Machine-learning estimates for known or invented materials (not first-principles results):

[ML-DFT (r2SCAN)] amorphous Ni69B26W5 (remark: a learned potential made the glass): formation energy = -0.10 eV/atom
[ML-r2SCAN+rVV10] amorphous Ge12S65Te23 (remark: a learned potential made the glass): formation energy = -0.01 eV/atom
[ML-r2SCAN+rVV10] a-Ta₂O₅–HfO₂ (68.1 mol% Ta₂O₅, 31.9 mol% HfO₂) (remark: a learned potential made the glass): formation energy = -3.15 eV/atom
[ML-DFT (r2SCAN)] a-Co₅₁Si₁₃B₃₆ (at.%) (remark: a learned potential made the glass): formation energy = -0.10 eV/atom
[ML-r2SCAN+rVV10] a-As₂₃Te₄₃Se₃₄ (at.%) (remark: a learned potential made the glass): formation energy = 0.06 eV/atom
[ML-r2SCAN+rVV10] a-C₅₇H₁₈N₂Si₂₃ (density 2.376 g/cm³) (remark: a learned potential made the glass): formation energy = 0.29 eV/atom
[ML-r2SCAN+rVV10] a-Ge₃₂As₁₉Se₄₉ (at.%) (remark: a learned potential made the glass): formation energy = -0.11 eV/atom
[ML-r2SCAN+rVV10] a-Ge₂₁Sb₇Te₅₆Se₁₆ (at.%) (remark: a learned potential made the glass): formation energy = 0.00 eV/atom
[ML-r2SCAN+rVV10] a-TiO₂–Al₂O₃–La₂O₃ (72.6 mol% TiO₂, 18.5 mol% Al₂O₃, 8.9 mol% La₂O₃) (remark: a learned potential made the glass): formation energy = -3.38 eV/atom
[ML-r2SCAN+rVV10] a-Ta₂O₅–MgO (46 mol% Ta₂O₅, 54 mol% MgO) (remark: a learned potential made the glass): formation energy = -3.04 eV/atom
[ML-r2SCAN+rVV10] a-ZrO₂–Al₂O₃–TiO₂–SrO (44.2 mol% ZrO₂, 16.3 mol% Al₂O₃, 19.8 mol% TiO₂, 19.8 mol% SrO) (remark: a learned potential made the glass): formation energy = -3.45 eV/atom
[ML-r2SCAN+rVV10] a-Ta₂O₅–GeO₂–HfO₂–TiO₂ (17.6 mol% Ta₂O₅, 29.4 mol% GeO₂, 27.1 mol% HfO₂, 25.9 mol% TiO₂) (remark: a learned potential made the glass): formation energy = -2.91 eV/atom